Compound, Symmetry, Method, Lowest plasmon energy [eV]
AgCu3Ga4Sr2, "P4/mmm, no. 123", ML-r²SCAN, 12.0
AgAu3Sr2, "Cm, no. 8", ML-r²SCAN, 7.7
Ba3Ru, "Pnma, no. 62", ML-r²SCAN, 7.1
Au2GaNb3Zr3, "P-3, no. 147", ML-r²SCAN, 16.1
Y2N2Cu, Pmm2, ML-r²SCAN, 10.1
As2DyMn2, "I4/mmm, no. 139", ML-r²SCAN, 17.2
CuGePd2, "Fm-3m, no. 225", ML-r²SCAN, 15.0
As3S4Sc8Si, "R-3m, no. 166", ML-r²SCAN, 18.7
Pt5SiTl, "P4/mmm, no. 123", ML-r²SCAN, 20.6
Cr3V13, "Amm2, no. 38", ML-r²SCAN, 10.4
Al7Ba2Rh, "P-4m2, no. 115", ML-r²SCAN, 12.0
V3Cr7, C2/m, ML-r²SCAN, 11.0
Ba2YbIn2Au2, P-31m, ML-r²SCAN, 9.2
Fe4MgSr, "P3m1, no. 156", ML-r²SCAN, 10.6
Au2Sc3Sn4, "Cm, no. 8", ML-r²SCAN, 13.5
CaGe4, "I4/m, no. 87", ML-r²SCAN, 14.8
In3PtRh2Zr3, "P-62m, no. 189", ML-r²SCAN, 13.3
ordered Ta0.25Nb0.75NiTeSe, "R3m, no. 160", ML-r²SCAN+rVV10, 19.4
MgIr2B2, Fddd, ML-r²SCAN, 19.3
GaLa8Ni2Ti4, "P4/mmm, no. 123", ML-r²SCAN, 11.4
Pd3PtSb2, "Cmc21, no. 36", ML-r²SCAN, 15.5
CNaNb2O2, "P63/mmc, no. 194", ML-r²SCAN, 5.9
Al9Ca3Mg2, "Immm, no. 71", ML-r²SCAN, 13.0
C3NSe4Y8, "R-3m, no. 166", ML-r²SCAN, 1.0